F-43m SiC(110) on Fm-3m PbSe(110), fit 3 by ML-r2SCAN+rVV10 with HSE06 band edges => valence offset (film less substrate) -1.07 eV
Fm-3m RbCl(100) on Pbca ZnAs(010) by ML-r2SCAN+rVV10 with HSE06 band edges => valence offset (film less substrate) -3.37 eV
film of BaTe3(001) on Bi2SiO5(100) by ML-r2SCAN+rVV10 with HSE06 band edges => valence offset (film less substrate) 2.11 eV
film of ilmenite-type CaSnO3(01-12) on SiC2N4(110) by ML-r2SCAN+rVV10 with HSE06 band edges => valence offset (film less substrate) -0.42 eV
film of CaF2(111) on AgAlO2(11-20) by ML-r2SCAN+rVV10 with HSE06 band edges => valence offset (film less substrate) -3.93 eV
I4/mmm Dy2O2Te(103) on I41/amd Mg2NF(001) by ML-r2SCAN+rVV10 with HSE06 band edges (remark: 4f levels left out) => valence offset (film less substrate) 1.16 eV
film of Ca2SiO4(010) on Li2O(111) by ML-r2SCAN+rVV10 with HSE06 band edges => valence offset (film less substrate) -0.94 eV
Fm-3m RbBr(100) on I41/amd Mg2NF(001) by ML-r2SCAN+rVV10 with HSE06 band edges => valence offset (film less substrate) -2.36 eV
film of Ca2PI(10-14) on Cu2ZnSnS4(100), coincidence cell 2 by ML-r2SCAN+rVV10 with HSE06 band edges => valence offset (film less substrate) 0.21 eV
film of Sr3P4(110) on YF3(101) by ML-r2SCAN+rVV10 with HSE06 band edges => valence offset (film less substrate) 6.71 eV
film of MgGeAs2(101) on Ta2O5(100) by ML-r2SCAN+rVV10 with HSE06 band edges => valence offset (film less substrate) 3.74 eV
film of AlP(110) on CeO2(110), coincidence cell 2 by ML-r2SCAN+rVV10 with HSE06 band edges => valence offset (film less substrate) 2.30 eV
film of Si(110) on ZnO(10-10) by ML-r2SCAN+rVV10 with HSE06 band edges => valence offset (film less substrate) 2.28 eV
film of As2O5(100) on Si(110), coincidence cell 2 by ML-r2SCAN+rVV10 with HSE06 band edges => valence offset (film less substrate) -3.24 eV
film of SrBi2Ta2O9(100) on BaTe(100) by ML-r2SCAN+rVV10 with HSE06 band edges => valence offset (film less substrate) -2.23 eV
Fm-3m KF(100) on Cmcm La3TaO7(100) by ML-r2SCAN+rVV10 with HSE06 band edges => valence offset (film less substrate) -3.31 eV
film of LaSeF(0001) on AgScO2(11-20), coincidence cell 2 by ML-r2SCAN+rVV10 with HSE06 band edges => valence offset (film less substrate) 0.86 eV
film of Bi2GeO5(100) on CaMoO4(001) by ML-r2SCAN+rVV10 with HSE06 band edges => valence offset (film less substrate) 0.63 eV
film of Sr3P4(110) on ZnSe(110), coincidence cell 2 by ML-r2SCAN+rVV10 with HSE06 band edges => valence offset (film less substrate) 0.94 eV
film of NaCl(100) on Zn3P2(001) by ML-r2SCAN+rVV10 with HSE06 band edges => valence offset (film less substrate) -4.69 eV
C2/c Nb2O5(001) on Fdd2 Ba3P4(110) by ML-r2SCAN+rVV10 with HSE06 band edges => valence offset (film less substrate) -3.58 eV
film of Ga2Te5(101) on BiAlO3(11-20) by ML-r2SCAN+rVV10 with HSE06 band edges => valence offset (film less substrate) 2.24 eV
film of cubic CdSe(110) on SrSi6N8(100) by ML-r2SCAN+rVV10 with HSE06 band edges => valence offset (film less substrate) 0.92 eV
film of CuGaTe2(103) on CaH2(100) by ML-r2SCAN+rVV10 with HSE06 band edges => valence offset (film less substrate) 1.88 eV
P63/mmc CuScO2(11-20) on R-3m GaGeTe(0001) by ML-r2SCAN+rVV10 with HSE06 band edges => valence offset (film less substrate) -0.31 eV
film of cubic CdSe(110) on ZnSe(110), coincidence cell 2 by ML-r2SCAN+rVV10 with HSE06 band edges => valence offset (film less substrate) -0.07 eV
film of ZnTiO3(10-14) on PbClF(001) by ML-r2SCAN+rVV10 with HSE06 band edges => valence offset (film less substrate) -0.45 eV
film of SnSe2(0001) on CuGaS2(103), coincidence cell 3 by ML-r2SCAN+rVV10 with HSE06 band edges => valence offset (film less substrate) -0.34 eV
film of GeSb2Te4(0001) on AlAs(110) by ML-r2SCAN+rVV10 with HSE06 band edges => valence offset (film less substrate) 0.58 eV
film of RbCl(100) on ZnSe(100) by ML-r2SCAN+rVV10 with HSE06 band edges => valence offset (film less substrate) -2.75 eV
film of InAs(110) on B(10-11) by ML-r2SCAN+rVV10 with HSE06 band edges => valence offset (film less substrate) -0.45 eV
film of Sm2O2S(01-11) on TlCl(100) by ML-r2SCAN+rVV10 with HSE06 band edges (remark: 4f levels left out) => valence offset (film less substrate) -0.28 eV